Learned estimates of DFT results for possibly hypothetical materials.

ML-r²SCAN run on Ba8Hf3Sb4O24 [Pm-3m] finished: hole mass = 2.5 m_e
ML-r²SCAN+rVV10 run on CeHBrI [P63mc] finished: hole mass = 27 m_e